# Properties predicted by machine learning for materials that may not exist

With ML-HSEsol, we obtain for Ba2Ga2Sn3Te3S5 (#2) an ε_s of 26.9.
With ML-r2SCAN+U, with HSE06's ε∞, we obtain for Na2CuTiO4 (#15) an ε_s of 20.5.
Calculations on SnBr2F2 (I4/mmm) with ML-DFT-r2SCAN yield an ε_s of 7.3.
With ML-r2SCAN and r2SCAN+rVV10, we obtain for Li12Ca3Ge5I16Br12 (#7) an ε_s of 17.6.
With ML-DFT-r2SCAN, we obtain for LiNdAu4O8 (#166) an ε_s of 10.8.
Calculations on Ba16Zn8B7AuO24F24 (#15) with ML-DFT-r2SCAN yield an ε_s of 12.8.
Calculations on Na15SiSn2Sb3O21 (#15) with ML-DFT-r2SCAN yield an ε_s of 9.3.
With ML-DFT-r2SCAN, we obtain for SrThO3 (#62) an ε_s of 27.5.
With ML-DFT-r2SCAN, we obtain for SrHfS3 (#62) an ε_s of 36.1.
Calculations on K3Li5Mn3C3O13 (#148) with ML-DFT-r2SCAN yield an ε_s of 8.8.
With ML-r2SCAN and r2SCAN+rVV10, we obtain for SrGa2O4 (#12) an ε_s of 9.7.
With ML-r2SCAN+U and HSE06, we obtain for CoAlF6 (#148) an ε_s of 5.45.
Calculations on MgHgO2 (#31) with ML-r2SCANh yield an ε_s of 9.5.
Calculations on BaHgSnS4 (#34) with ML-r2SCAN and r2SCAN+rVV10 yield an ε_s of 11.6.
Calculations on K3CuO2 (#72) with ML-r2SCAN+U and HSE06 yield an ε_s of 7.7.
Calculations on LaSbB6O12 (#3) with ML-r2SCANh yield an ε_s of 8.8.